Ga2AuCa8 (P-6) by ML-r2SCAN → G-modulus 14.5 GPa
V9O25P (P63/mmc) by ML-r2SCAN → E_f -2.40 eV per atom
amorphous Si37B28Ge21Al14 oxide by ML-r2SCAN+rVV10 (remark: a learned potential made the glass) → E-modulus 50.4 GPa
rhombohedral YOF(0001)/tetragonal SnO(001) by ML-r2SCAN+rVV10 with HSE06 band edges → VBO (YOF − SnO) -3.23 eV